Learned estimates of DFT results:

We ran ML-r2SCAN meta-GGA on Mo₂LaAgO₈ [I-4, No. 82] (300 K) and found that its frequency below which phonons contribute 90% of κL is 220 cm-1.

We ran ML-r2SCAN+rVV10 on SrMn2P2 [Pnma] (at 300 K) and found that its frequency below which phonons contribute 90% of κL is 130 cm-1.

When Rb₂Se (rubidium selenide) [Fm-3m, No. 225] (300 K) is calculated with ML-r2SCAN+rVV10, the frequency below which phonons contribute 90% of κL is 69 cm-1.

We ran ML-r2SCAN meta-GGA on Si₃WP₆O₂₄ [R3, No. 146] (300 K) and found that its frequency below which phonons contribute 90% of κL is 324 cm-1.

When K₂BO₃H [Pnma, No. 62] (300 K) is calculated with ML-r2SCAN meta-GGA, the frequency below which phonons contribute 90% of κL is 181 cm-1.

When Sn₄Tl₈MnS₁₂ [Cc, No. 9] (300 K) is calculated with ML-r2SCAN+rVV10, the frequency below which phonons contribute 90% of κL is 90 cm-1.

When RbSmS2 [R-3m] (at 300 K) is calculated with ML-r2SCAN+rVV10, the frequency below which phonons contribute 90% of κL is 113 cm-1.

We ran ML-r2SCAN meta-GGA on Bi₂Ir₂VSc [Pmn2₁, No. 31] (300 K) and found that its frequency below which phonons contribute 90% of κL is 91 cm-1.

We ran ML-r2SCAN meta-GGA on ordered K₀.₅Li₀.₅PO₃ [P2₁/c, No. 14] (300 K) and found that its frequency below which phonons contribute 90% of κL is 422 cm-1.

When Sr₅BaTe₆ [C2/m, No. 12] (300 K) is calculated with ML-r2SCAN+rVV10, the frequency below which phonons contribute 90% of κL is 86 cm-1.

When In₂MnI₈ [C2/m, No. 12] (300 K) is calculated with ML-r2SCAN+rVV10, the frequency below which phonons contribute 90% of κL is 57 cm-1.

We ran ML-r2SCAN+rVV10 on CrBeCs₂S₄ [Fddd, No. 70] (300 K) and found that its frequency below which phonons contribute 90% of κL is 203 cm-1.

When TiNF (titanium nitride fluoride) [Pmmn, No. 59] (300 K) is calculated with ML-r2SCAN+rVV10, the frequency below which phonons contribute 90% of κL is 337 cm-1.

When LuTaO4 [P2/c] (at 300 K) is calculated with ML-r2SCAN meta-GGA, the frequency below which phonons contribute 90% of κL is 341 cm-1.

When ordered Mg₀.₅Cd₀.₅GeP₂ [I-4, No. 82] (300 K) is calculated with ML-r2SCAN+rVV10, the frequency below which phonons contribute 90% of κL is 103 cm-1.

We ran ML-r2SCAN+rVV10 on Y4N2S3 [C2/m] (at 300 K) and found that its frequency below which phonons contribute 90% of κL is 160 cm-1.